Estimates for ideal, clean interfaces

surrogate r2SCAN+rVV10 predicts that cubic ZrC(100)/hexagonal CdS(10-10) (remark: this method failed a lab check: work of separation) has a W_sep of 0.9 J/m^2.
surrogate r2SCAN+rVV10 predicts that P63/mmc Mg(0001) on Fd-3m Bi2Ru2O7(111) has a W_sep of 3.44 J/m^2.
surrogate r2SCAN+rVV10 predicts that orthorhombic ZrSi(010)/SiO₂(001) (P4₁2₁2) (remark: this method failed a lab check: work of separation) has a W_sep of 1.44 J/m^2.
surrogate r2SCAN+rVV10 predicts that trigonal Ag₂F(10-10)/orthorhombic Zr₃AlN(021) has a W_sep of 3.49 J/m^2.
surrogate r2SCAN+rVV10 predicts that Cmcm Zr3AlN(001) on Cc BiScO3(010) (remark: this method failed a lab check: work of separation) has a W_sep of 3.45 J/m^2.
surrogate r2SCAN+rVV10 gives tetragonal CdAs₂(100)/orthorhombic BaH₂(001) a W_sep of 0.94 J/m^2.
surrogate r2SCAN+rVV10 gives hexagonal TiSe(10-10)/SnSe(100) (Pnma) (remark: this method failed a lab check: work of separation) a W_sep of 0.29 J/m^2.
surrogate r2SCAN+rVV10 gives cubic V₃Si(110)/orthorhombic Ru₅Si₃(110) a W_sep of 5.65 J/m^2.